None of the values below was calculated or measured; each is a machine-learned estimate of what the named method would yield. Some random noise has been added.

Density functional theory with ML-estimated r2SCAN meta-GGA puts the segregation energy for one Mo atom in an interstitial position at the interface of Al on SiGe (001) (remark: an idealized interface) at -2.38 eV.
Note on Zn occupying one Si site at the boundary between Si (001) and a film of NiAs2 (remark: an idealized interface): interfacial segregation energy (energy at the preferred interface site, taking the semiconductor interior as zero) with ML-estimated r2SCAN meta-GGA is -1.6 eV.
As for the Re/Si (111) interface with the H interstitial (remark: an idealized interface), the energy of segregation (dopant at the optimal interface site minus dopant in the semiconductor) with ML-estimated r2SCAN meta-GGA comes out at -1.34 eV.
ML-estimated r2SCAN meta-GGA puts the interface segregation energy for Te substituting for Si at the junction of HfSi and SiGe (001) (remark: an idealized interface) at -2.26 eV.
With ML-estimated r2SCAN meta-GGA, the segregation energy per atom (most stable interface position minus a position inside the semiconductor) for one Al atom in place of a host Ge atom at the interface that Ge (110) forms with Mo (bcc) (remark: an idealized interface) is -0.8 eV.
The ML-estimated r2SCAN meta-GGA data give the interfacial dopant segregation energy for an interface between Zr2Si and Ge (001) containing Sn at a site normally held by Ge (remark: an idealized interface) as -0.3 eV.
The ML-estimated r2SCAN meta-GGA value of the interface segregation energy (referenced to the dopant inside the semiconductor, negative if the best interface site attracts it) for the Ta_i defect at the junction of LaRh2 and Ge (110) (remark: an idealized interface) is about -2.8 eV.
The short answer is that the ML-estimated r2SCAN meta-GGA interface segregation energy (referenced to the dopant inside the semiconductor, negative if the best interface site attracts it) for the WGe2 (MoSi2 type)/Si (111) interface with substitutional Ge on the Si site (remark: an idealized interface) is about 0.5 eV.
Result for the Sc3Si5/Si (001) interface with an interstitial Co atom (remark: an idealized interface), ML-estimated r2SCAN meta-GGA level, dopant segregation energy (positive if the dopant prefers the semiconductor interior to every interface site): -2.2 eV.
Here the segregation energy (energy change on moving the dopant from inside the semiconductor to its most stable interface site) for one S atom in an interstitial position at an interface site in the amorphous Ta0.7La0.3O2.2/Si (001) stack (remark: an idealized interface; a learned potential made the glass) is given by ML-estimated r2SCAN meta-GGA as -1.9 eV.
When an interface between Mg and Si (001) containing one Se atom in place of a host Si atom (remark: an idealized interface) is treated with ML-estimated r2SCAN meta-GGA, the bulk-to-interface transfer energy (dopant energy at the best interface site minus that in the semiconductor) is about -3.1 eV.
The minimum segregation energy (interface minus semiconductor interior, at the most favourable site) that ML-estimated r2SCAN meta-GGA assigns to the Zn/Si (111) interface with the O_i defect (remark: an idealized interface) is -0.31 eV.
Question: For the Ta5Si3 (relaxed from COD 1528331)/SiGe (001) interface with Zn on the Si sublattice (remark: an idealized interface), what is the interfacial dopant segregation energy in ML-estimated r2SCAN meta-GGA? Answer: -0.8 eV.
According to ML-estimated r2SCAN meta-GGA, the segregation energy (minimum dopant energy over interface sites minus its energy within the semiconductor) for Na at an interstitial site at the interface of Ru on Ge (001) (remark: an idealized interface) equals -1.78 eV.
